Machine-learning estimates, not calculations

{"formula": "Pt₂Si(100) deposited on BaMoO₄(001)", "xc": "estimated r2SCAN+rVV10", "remark": "this method failed a lab check: work of separation", "ideal work of separation [J m⁻²]": 0.59}
{"formula": "YF₃(010) deposited on SnTe(110)", "xc": "estimated r2SCAN+rVV10", "ideal work of separation [J m⁻²]": 0.37}
{"formula": "Pd₃B(001) deposited on Cu₂CdGeTe₄(110)", "xc": "estimated r2SCAN+rVV10", "remark": "this method failed a lab check: work of separation", "ideal work of separation [J m⁻²]": 1.48}
{"formula": "Ir₂P(100) deposited on ZrRh₃(100)", "xc": "estimated r2SCAN+rVV10", "ideal work of separation [J m⁻²]": 6.47}
{"formula": "CoSn₂(110) deposited on MoSi₂(110)", "xc": "estimated r2SCAN+rVV10", "ideal work of separation [J m⁻²]": 2.17}
{"formula": "A15 W(110) deposited on AgTaF₆(001)", "xc": "estimated r2SCAN+rVV10", "remark": "this method failed a lab check: work of separation", "ideal work of separation [J m⁻²]": 1.71}
{"formula": "Sc₃InN(100) deposited on Pt(110)", "xc": "estimated r2SCAN+rVV10", "ideal work of separation [J m⁻²]": 4.83}
{"formula": "VB₂(101̄1) deposited on PbI₂(0001) [4H polytype]", "xc": "estimated r2SCAN+rVV10", "remark": "this method failed a lab check: work of separation", "ideal work of separation [J m⁻²]": 0.35}
{"formula": "P-6m2 WC(10-11) on Pm-3m ScAl3(111)", "xc": "estimated r2SCAN+rVV10", "ideal work of separation [J m⁻²]": 3.62}
{"formula": "Fm-3m ScS(100) on I4/mcm Zr2Ni(101)", "xc": "estimated r2SCAN+rVV10", "ideal work of separation [J m⁻²]": 1.76}
{"formula": "film of Ga(010) on Mo₂N(101)", "xc": "estimated r2SCAN+rVV10", "remark": "this method has passed no lab check, and failed one on pairs that react", "ideal work of separation [J m⁻²]": 2.7}
{"formula": "CrB(021) deposited on PdGa(110)", "xc": "estimated r2SCAN+rVV10", "ideal work of separation [J m⁻²]": 3.87}
{"formula": "P63/mmc Ti3Al(20-21) on P-6m2 NbN(10-10)", "xc": "estimated r2SCAN+rVV10", "ideal work of separation [J m⁻²]": 4.13}
{"formula": "FeNi₃(110) deposited on Pt(111)", "xc": "estimated r2SCAN+rVV10", "ideal work of separation [J m⁻²]": 4.86}
{"formula": "Cr₃C(011) deposited on YPt₂(110)", "xc": "estimated r2SCAN+rVV10", "ideal work of separation [J m⁻²]": 4.16}
{"formula": "P63/mmc Pt2Si3(0001) on P4/mmm MnGa(001)", "xc": "estimated r2SCAN+rVV10", "ideal work of separation [J m⁻²]": 3.48}
{"formula": "Fm-3m Rb2Se(110) on I4mm Pb2ZrTiO6(100) [perovskite (110)]", "xc": "estimated r2SCAN+rVV10", "ideal work of separation [J m⁻²]": 0.94}
{"formula": "film of Zn(0001) on corundum-type In₂O₃(112̄0)", "xc": "estimated r2SCAN+rVV10", "remark": "this method failed a lab check: a work of adhesion's change between two substrates", "ideal work of separation [J m⁻²]": 0.93}
{"formula": "CaCN₂(112̄0) deposited on CaNb₂O₆(100)", "xc": "estimated r2SCAN+rVV10", "ideal work of separation [J m⁻²]": 1.24}
{"formula": "RuAs₂(101) deposited on ZnTe(110)", "xc": "estimated r2SCAN+rVV10", "ideal work of separation [J m⁻²]": 0.92}
{"formula": "PdGe(011) deposited on PdSi(011)", "xc": "estimated r2SCAN+rVV10", "ideal work of separation [J m⁻²]": 2.65}
{"formula": "CoSi₂(111) deposited on Rb₂TeCl₆(111)", "xc": "estimated r2SCAN+rVV10", "remark": "this method failed a lab check: work of separation", "ideal work of separation [J m⁻²]": 0.35}
{"formula": "Li₂PdO₂(011) deposited on SnO₂(101)", "xc": "estimated r2SCAN+rVV10", "ideal work of separation [J m⁻²]": 1.48}
{"formula": "SrO(100) deposited on RbF(100)", "xc": "estimated r2SCAN+rVV10", "ideal work of separation [J m⁻²]": 0.3}